Estimates from a network trained on simulations for real and hypothetical materials:

ML-r²SCAN run on glassy Si–La–O–N (33 at.% Si, 2.9 at.% La, 52 at.% O and 12.2 at.% N) (remark: a learned potential made the glass) finished: predicted band gap including tail states = 3.57 eV
ML-r2SCAN+D3 run on amorphous Se3Ge3Si5Te89 (remark: a learned potential made the glass) finished: predicted E_g (without band tails) = 0.91 eV
ML-r2SCAN+D3 run on glassy GeAsTeSe (atomic ratio Ge:As:Te:Se = 18:19:47:16) (remark: a learned potential made the glass) finished: predicted E_g (without band tails) = 1.11 eV
ML-HSE run on glassy GeSiTeSe (atomic ratio Ge:Si:Te:Se = 32:21:9:38) (remark: a learned potential made the glass) finished: predicted E_g (without band tails) = 1.80 eV
ML-r2SCAN+D3 run on glassy GaSbTeSe (atomic ratio Ga:Sb:Te:Se = 12:39:7:42) (remark: a learned potential made the glass) finished: predicted E_g (without band tails) = 1.31 eV
ML-HSE run on glassy La–Al–Si–Ta–O (14.8 at.% La, 10.7 at.% Al, 7.4 at.% Si, 4.1 at.% Ta and 63.1 at.% O) (remark: a learned potential made the glass) finished: predicted band gap including tail states = 5.47 eV
ML-HSE run on glassy SiAsSe (atomic ratio Si:As:Se = 16:31:53) (remark: a learned potential made the glass) finished: predicted E_g (without band tails) = 2.43 eV
ML-HSE run on glassy Si–Y–Al–O (20.5 at.% Si, 11.1 at.% Y, 4.3 at.% Al and 64.1 at.% O) (remark: a learned potential made the glass) finished: predicted band gap including tail states = 5.78 eV
ML-r2SCAN+D3 run on amorphous Se24Si18S58 (remark: a learned potential made the glass) finished: predicted E_g (without band tails) = 2.34 eV
ML-r²SCAN run on amorphous Sc48Te35Y17 oxide (remark: a learned potential made the glass) finished: predicted band gap including tail states = 3.06 eV
ML-HSE run on glassy Ge–Sr–Y–O–N (28.3 at.% Ge, 8.4 at.% Sr, 3.2 at.% Y, 40.9 at.% O and 19.2 at.% N) (remark: a learned potential made the glass) finished: predicted band gap including tail states = 3.64 eV
ML-HSE run on glassy Al–Ta–Ge–O (21.9 at.% Al, 10.2 at.% Ta, 3.2 at.% Ge and 64.7 at.% O) (remark: a learned potential made the glass) finished: predicted band gap including tail states = 5.01 eV